Surrogate-model predictions

- Ba$_{2}$ZrS$_{4}$ (001)/AgCoO$_{2}$ (0001) interface: estimated r2SCAN+rVV10 interfacial work of separation 1.44 J/m2
- Co$_{2}$Si (100)/LiPd (0001) interface: estimated r2SCAN+rVV10 interfacial work of separation 3.14 J/m2
- HfSi$_{2}$ (001)/TaN (11$\bar{2}$0) (P$\bar{6}$2m) interface: estimated r2SCAN+rVV10 interfacial work of separation 2.56 J/m2
- Zr (0001) in contact with TaC (001) (rock salt structure): estimated r2SCAN+rVV10 (remark: this method has passed no lab check, and failed one on pairs that react) interfacial work of separation 3.45 J/m2
- BiOF (001)/CrN (100) interface: estimated r2SCAN+rVV10 interfacial work of separation 1.04 J/m2
- MgCu$_{2}$ (110)/Sr$_{2}$ZnN$_{2}$ (110) interface: estimated r2SCAN+rVV10 (remark: this method failed a lab check: work of separation) interfacial work of separation 1.66 J/m2
- TiO (20$\bar{1}$)/HoRh (111) interface: estimated r2SCAN+rVV10 interfacial work of separation 2.92 J/m2
- Ga (001)/SrPd$_{5}$ (11$\bar{2}$1) interface: estimated r2SCAN+rVV10 interfacial work of separation 3.07 J/m2
- ErAuSn (110)/SnO$_{2}$ (110) interface: estimated r2SCAN+rVV10 interfacial work of separation 2.24 J/m2
- Im-3m Nb(110) on R-3m AgScO2(0001): estimated r2SCAN+rVV10 (remark: this method failed a lab check: work of separation) interfacial work of separation 2.29 J/m2
- MgAu (111)/LaCuO$_{2}$ (11$\bar{2}$0) interface: estimated r2SCAN+rVV10 (remark: this method failed a lab check: work of separation) interfacial work of separation 1.12 J/m2
- KAuO$_{2}$ (001)/Bi$_{2}$O$_{3}$ (010) interface: estimated r2SCAN+rVV10 interfacial work of separation 0.25 J/m2
- SmRh (100)/NaRhO$_{2}$ (10$\bar{1}$4) interface: estimated r2SCAN+rVV10 (remark: this method failed a lab check: work of separation) interfacial work of separation 2.98 J/m2
- Re (0001)/cubic La (100) interface: estimated r2SCAN+rVV10 interfacial work of separation 3.12 J/m2
- Cmcm ZrSi(010) on F-43m InP(100): estimated r2SCAN+rVV10 (remark: this method failed a lab check: work of separation) interfacial work of separation 2.17 J/m2
- Fm-3m BaF2(110) on Fm-3m MnS(100): estimated r2SCAN+rVV10 interfacial work of separation 0.59 J/m2
- Pnma NiGe(011) on Cmcm NbB(001): estimated r2SCAN+rVV10 interfacial work of separation 3.34 J/m2
- LaSb (100)/FeF$_{2}$ (110) interface: estimated r2SCAN+rVV10 (remark: this method failed a lab check: work of separation) interfacial work of separation 1.14 J/m2
- Ca$_{2}$SnO$_{4}$ (101)/YNiBi (100) interface: estimated r2SCAN+rVV10 interfacial work of separation 1.21 J/m2
- Ce$_{2}$N$_{2}$Se (01$\bar{1}$1)/TlInSe$_{2}$ (110) interface: estimated r2SCAN+rVV10 interfacial work of separation 0.69 J/m2
- Pnma ZrPtGe(101) on P42/mnm MoO2(100): estimated r2SCAN+rVV10 interfacial work of separation 2.26 J/m2
- C2/m Ni3Sn4(001) on P4/nmm LaOF(100): estimated r2SCAN+rVV10 (remark: this method failed a lab check: work of separation) interfacial work of separation 0.85 J/m2
- PrMg$_{2}$ (110)/RbLuS$_{2}$ (10$\bar{1}$4) interface: estimated r2SCAN+rVV10 (remark: this method failed a lab check: work of separation) interfacial work of separation 0.82 J/m2
- YGe$_{3}$ (001)/TiSi$_{2}$ (021) (Cmcm) interface: estimated r2SCAN+rVV10 interfacial work of separation 1.85 J/m2